Estimates for ideal, clean interfaces

ML-estimated r2SCAN+rVV10 predicts that Pm-3m HoRh(110) on P-3m1 SrMg2Bi2(10-11) (remark: this method failed a lab check: work of separation) has a work of separation of 1.29 J/m². ML-estimated r2SCAN+rVV10 predicts that ScNi2(111) on top of Nb4AlC3(0001) has a work of separation of 4.6 J/m². ML-estimated r2SCAN+rVV10 predicts that La(001) deposited on Si-terminated Mo5Si3(110) (remark: this method has passed no lab check, and failed one on pairs that react) has a work of separation of 2.72 J/m². ML-estimated r2SCAN+rVV10 gives P63/mmc Hf(10-10) on C2/c ZnSiO3(100) (remark: this method failed a lab check: work of separation) a work of separation of 3.24 J/m². ML-estimated r2SCAN+rVV10 gives Mo(110) on PbWO4(101) (scheelite structure) (remark: this method failed a lab check: a work of adhesion's change between two substrates) a work of separation of 0.85 J/m². ML-estimated r2SCAN+rVV10 gives P63mc MoN(10-11) on Cmcm NiB(110) a work of separation of 3.75 J/m². ML-estimated r2SCAN+rVV10 gives Sb2Te(0001) on top of V(111) a work of separation of 3.03 J/m². ML-estimated r2SCAN+rVV10 gives Al(100) on top of Mo2GaC(10-10) a work of separation of 2.13 J/m².